Properties predicted by machine learning for possibly hypothetical materials (not first-principles results):

When a F atom occupying an O lattice site (FO) in B3 zinc oxide is calculated with an ML model of the study of a defect (r2SCAN, against HSE06's band edges) (remark: further charges may be stable), the E_f(defect) at E_F = (E_V + E_C)/2 for the most favorable chemical potentials is -0.78 eV. We ran ML-r2SCAN with HSE06 band edges on an IrSi contact to AlGaN2(10-10) (remark: this method failed a lab check) and found that its n-type barrier height is 1.71 eV. We ran ML-r²SCAN on Ga in Ti at 400 K and found that its Gibbs free energy of grain boundary segregation is -0.23 eV. We ran ML-r2SCAN+rVV10 on two-layer Ti2PSe2 (remark: this method failed a lab check) and found that its interlayer separation energy is 0.374 J m-2. When Bi at infinite dilution in zirconium (P6_3/mmc) is calculated with ML-r²SCAN, the ΔH_sol (elemental solute reference) is -0.94 eV. We ran ML-r2SCAN+rVV10 on a-GeTiTaOx (Ge:Ti:Ta = 49:46:5) (remark: a learned potential made the glass) and found that its modulus of elasticity in tension is 72 GPa. We ran ML-HSE on the (100) CuScSnS3 surface (P2_1/m) (from the bulk band edges) and found that its ionisation energy is 4.93 eV. When Ta3Ru2 (P4/mbm) is calculated with ML-GGA-PBEsol, the estimated energy band gap is 0.00 eV. We ran ML-r²SCAN on CaLa3Fe10B8 (R3m) (remark: without LO-TO splitting) and found that its top zone-centre optical mode is 673 cm^-1. We ran ML-r2SCAN+rVV10 on BiAsTe3 (P2_1/m) and found that its hole effective mass m_h* is 0.57 m₀. We ran ML-evGW0 on Li2CdSiSe4 (Pmn2_1) and found that its estimated energy band gap is 3.86 eV. We ran ML-r2SCAN+rVV10 on Na and V on each other's sites in Na3VSe4 (P-43m) (charge: 0) and found that its formation energy of a close antisite pair is 2.63 eV. When Mn2FeSi6 (C2/m) is calculated with ML-r²SCAN, the formation energy is -0.18 eV per atom. We ran ML-QSGW on PtSnSe (Pca2_1) and found that its estimated energy band gap is 0.76 eV. When the (101) cesium cadmium bromide surface (P2_1) is calculated with ML-r2SCAN+D4, the ionisation energy is 6.64 eV. We ran ML-r2SCAN+rVV10 on amorphous Ge65Zr35 oxide (remark: a learned potential made the glass) and found that its density is 4.46 g/cm³. When monolayer SnS in contact with Nb(110) is calculated with ML-r2SCAN+rVV10, the W_ad (unrelaxed) is 4.46 J m-2. When the (01-12) NiPd6B surface (R-3) is calculated with ML-r²SCAN, the work function is 4.79 eV. When two-layer CaCl2O4 is calculated with ML-r2SCAN+rVV10 (remark: this method failed a lab check), the interlayer separation energy is 0.309 J m-2. We ran ML-r²SCAN on a Ni2Ge contact to CdTe(001) and found that its γ_int is 1.10 J m-2. When a FeB4 contact to AlGaAs2(110) is calculated with ML-r2SCAN with HSE06 band edges (remark: this method failed a lab check), the n-type barrier height is 0.72 eV. When a-Mg-Si-O-N (cation ratio Mg:Si = 55:45, N/(N+O) = 0.39) is calculated with an ML model of a learned potential, the density is 2.83 g/cm³. We ran ML-r2SCAN with HSE06 band edges on a Nb5Si3 contact to GaP(001) (remark: this method failed a lab check) and found that its n-type barrier height is 1.11 eV. When RhAl6 (Cmcm) is calculated with ML-LDA, the bulk modulus B is 117 GPa.